AsSc₄SnTe₂ in #10
functional: ML-r2SCAN
R(633 nm): 40.0 %

HfTa₁₅ in #63
functional: ML-r2SCAN
R(633 nm): 58.5 %

Sc3Ta2Zn6GaCu4 in R-3
functional: ML-r2SCAN
R(633 nm): 56.9 %

Mo₆Te₆Zn in #12
functional: ML-r2SCAN+rVV10
R(633 nm): 43.5 %

InN₂Ti₄V in #187
functional: ML-r2SCAN
R(633 nm): 54.7 %

AgPtZn in #62
functional: ML-r2SCAN
R(633 nm): 64.0 %

Al₂₁Ba₇In₃Ni₁₄Rh₂Si in #12
functional: ML-r2SCAN
R(633 nm): 53.1 %

Au₂CrMg in #225
functional: ML-r2SCAN
R(633 nm): 65.7 %

CaNi₃Sn₂ in #194
functional: ML-r2SCAN
R(633 nm): 52.1 %

AlCa₁₂Zn₆ in #166
functional: ML-r2SCAN
R(633 nm): 68.8 %

IrNiZr₂ in #51
functional: ML-r2SCAN
R(633 nm): 55.6 %

Al₅Au₃Ru₃Sc₅ in #65
functional: ML-r2SCAN
R(633 nm): 52.7 %